PbCaO₂ (space group P2/m) / ML-DD-r2SCANH with spin-orbit coupling / lowest direct band-to-band transition energy minus band gap in DD-r2SCANH: 0.166 eV
NaLiTa₂Al₂O₁₂ (space group P-1) / ML-DD-r2SCANH with spin-orbit coupling / lowest direct band-to-band transition energy minus band gap in DD-r2SCANH: 0.041 eV